orthorhombic MoY3O7 (space group P212121) by ML-r²SCAN+U -> phonon band centre 339 cm^-1
Nb8CoCu3Ni24 (space group Fmmm) by ML-r2SCAN meta-GGA -> calculated density 9 g/cc
Ni3Co2Pd (space group P4/mmm) by ML-r2SCAN meta-GGA -> rms electron group velocity at E_F 4.7 ×10⁵ m/s
rhombohedral Np3CaK2O12 (space group R-3m) by ML-r²SCAN shifted to the HSE06 gap -> α_dir(589 nm) 0 per μm
orthorhombic Zn2CoBa (space group Cmcm) by ML-r2SCAN meta-GGA -> total solar absorptance of an opaque surface 43 %
tetragonal Cu2Pm4N (space group I4/mmm) by ML-r2SCAN meta-GGA -> Drude plasma energy (maximum over directions) 3.2 eV
cubic Cr2LiH4 (space group Fd-3m) by ML-r2SCAN meta-GGA -> largest site-resolved magnetic moment 2.5 μ_B
hexagonal In6Ti3Y29Si22 (space group P6/mmm) by ML-r2SCAN meta-GGA -> calculated density 4.8 g/cc
rhombohedral Te2YInO6 (space group R3) by ML-r²SCAN+U shifted to the HSE06 gap -> n_⊥c (λ = 589 nm) 2.3
tetragonal Pb2Ag2MnHfLi2S8 (space group I-42m) by ML-r2SCAN meta-GGA -> stiffness coefficient c11 75 GPa
Ta4LuTe5 (space group C2/m) by ML-r2SCAN meta-GGA -> formation energy per atom including spin-orbit coupling -0.5 eV/atom
trigonal SrY5CoP2Rh (space group P-3c1) by ML-r2SCAN meta-GGA -> θ_Debye 290 K
tetragonal BiNa2Ca2 (space group P4/mbm) by ML-r²SCAN+rVV10 -> total DOS at the Fermi energy calculated with SOC 0.24 per eV per atom
monoclinic PdMg2F6 (space group P21/c) by ML-r²SCAN+rVV10 -> dE_g/dP 1 meV/GPa
VAu2Ga (space group P4/mmm) by ML-r2SCAN meta-GGA -> imaginary part of the dielectric constant due to interband transitions at 0.75 eV 39
trigonal Ga2KH4Cl3 (space group P-3c1) by ML-r²SCAN shifted to the HSE06 gap -> refractive index n in the crystallographic c direction at λ = 589 nm 1.7
Hg2HfBr6O18 (space group R-3) by ML-r2SCAN meta-GGA -> hole eff. mass (ab plane) 9 m0
tetragonal SiBr2Cl10 (space group P42/mcm) by ML-r²SCAN + spin-orbit coupling -> coefficient α of the SOC-induced valence-band spin splitting 0.000 eV Å
Sr2CuF6 (space group Cmce), at 300 K by ML-r2SCAN meta-GGA -> c-axis phonon thermal conductivity k_ph 2.5 W/mK
tetragonal InGaAs2(100) [zincblende (110)] on a trigonal BaSb2O6(10-12) substrate by ML-r²SCAN+rVV10 -> shortest nearest-neighbour distance across the interface 1.9 angstrom
tetragonal Pt2CaSi2 (space group I4/mmm) by ML-r2SCAN meta-GGA -> Young's modulus 101 GPa
Al3ONSe2 (space group Cc) by ML-r2SCAN meta-GGA -> highest infrared intensity among the vibrational modes 1140 km/mol
monoclinic InFrBr4(001) surface (space group P21/c), from the bulk band edges by ML-r²SCAN+rVV10 -> EA 3.6 eV
tetragonal PbCoBa2 (space group P4/mmm) by ML-r2SCAN meta-GGA -> spontaneous magnetization 0.00 T
tetragonal Cu2PdMg (space group P4/mmm) by ML-r2SCAN meta-GGA -> imaginary part of the dielectric constant due to interband transitions at 2 eV 12
triclinic Zn2Sc3Mg4Sb3S18 (space group P1) by ML-HSE06 hybrid DFT -> optical index n 2.4
orthorhombic GaAu5Sc6 (space group Immm) by ML-r2SCAN meta-GGA -> estimated band-gap energy (incl. SOC) 0.0 eV
monoclinic Cd2Si2BAsP4 (space group C2) by ML-r²SCAN+rVV10 -> F_vib including zero-point energy at 50 K 54 meV per atom
tetragonal Au15VNb2La6 (space group P4/nmm) by ML-r2SCAN meta-GGA -> spin polarization at the Fermi level 6 %
Ga2Co3Ni3 (space group Pmmm) by ML-r2SCAN meta-GGA -> imaginary part of the dielectric constant due to interband transitions at 2 eV 23
tetragonal Ta4CuNa3O12 (space group P42/nmc) by ML-r²SCAN + spin-orbit coupling -> energy separation of the spin-split conduction bands 0 meV
orthorhombic AlYBa2Se5 (space group Cmc21) by ML-r²SCAN+rVV10 and r²SCAN -> highest longitudinal piezoelectric constant e 0.1 C/m²